Machine-learning estimates, not calculations

monoclinic HfZrO$_{4}$ (space group Pc, no. 7), Fe interstitial defect next to an O interstitial (Fe$_{i}$–O$_{i}$), long-range-ordered alloy | ML-HSE06 (remark: shallow levels aren't counted) | (1-/0) level relative to the valence band maximum 3.05 eV
monoclinic HfO$_{2}$ (space group P2$_{1}$/c, no. 14), substitutional B impurity at the Hf site next to an O vacancy defect (B$_{Hf}$–v$_{O}$) | ML-estimated HSE06 (remark: shallow levels aren't counted) | (1-/0) level relative to the valence band maximum 4.39 eV